Surrogate-model predictions

## α-Al2O3, Re_Al substitution paired with a Li interstitial
ML-estimated HSE06 results
binding energy with the Fermi level at the conduction band's bottom: 1.41 eV

## bixbyite In2O3, diffusing Mo interstitials [+2]
ML-predicted r2SCAN results
kinetic barrier to long-range diffusion: 1.64 eV

## zinc-blende GaAs, Be_int(0)
ML-estimated r2SCAN results
migration enthalpy: 0.87 eV

## CuAu-type InGaAs2, one O atom in place of a host As atom directly beside Ti on the In sublattice, an ordered alloy
ML-HSE06 results
binding energy evaluated at the valence band's top: -0.21 eV

## 4H-SiC, substitutional Hf on the Si sublattice diffusing with a Si vacancy [-2]
estimated HSE06 results
hopping barrier for long-range diffusion: 3.66 eV

## GeO2 in P3121, Mo migration by the interstitial mechanism, α-quartz, charge +2
surrogate r2SCAN results
hopping barrier for long-range diffusion: 1.16 eV

## diamond cubic Si, one Ti atom in place of a host Si atom and Te at a site normally held by Si on neighbouring sites
surrogate HSE06 results
energy released by the reaction Te_Si(+2) + Ti_Si(0) → Te_Si–Ti_Si(+2): 0.49 eV

## monoclinic HfO2, 1NN complex of Be occupying one Hf site with Ta at a site normally held by Hf
ML-estimated HSE06 results
remark: shallow levels aren't counted
thermodynamic +1/-1 level above the valence band: 1.18 eV